Estimates for ideal, clean interfaces

{"compound": "cubic HfN (100)/cubic FeRh (100)", "method": "estimated r2SCAN+rVV10", "work of separation [J/m²]": 3.01}
{"compound": "Pm-3m AuZn(111) on Cc Cu2GeS3(010)", "method": "estimated r2SCAN+rVV10", "remark": "this method failed a lab check: work of separation", "work of separation [J/m²]": 1.32}
{"compound": "NiAl(110) on Nb2O5(100) (B-type pentoxide structure)", "method": "estimated r2SCAN+rVV10", "remark": "this method failed a lab check: a work of adhesion's change between two substrates", "work of separation [J/m²]": 0.98}
{"compound": "trigonal Sb2Te (0001)/face-centered cubic Ni (100)", "method": "estimated r2SCAN+rVV10", "work of separation [J/m²]": 2.03}
{"compound": "cubic CoSi (111)/NaCl-type TbTe (100)", "method": "estimated r2SCAN+rVV10", "work of separation [J/m²]": 2.08}
{"compound": "orthorhombic ScGe (010)/cubic Nb3Sn (110)", "method": "estimated r2SCAN+rVV10", "work of separation [J/m²]": 2.91}
{"compound": "tetragonal Ba2SnO4 (001)/tetragonal BaWO4 (001)", "method": "estimated r2SCAN+rVV10", "work of separation [J/m²]": 0.58}
{"compound": "hexagonal PdTe (10-10)/tetragonal V3B2 (100)", "method": "estimated r2SCAN+rVV10", "work of separation [J/m²]": 2.65}